compound, space group, theory, highest magnetic moment on any atom [μB]
FeGeSe2, Pnma, ML-r2SCAN+rVV10, 3.16
Sc4Cr, Cmmm, ML-revTPSS, 2.53
Co7NiSn2Ge2, P3m1, ML-r²SCAN, 1.81
GaNbCo2, Cmcm, ML-r²SCAN, 1.37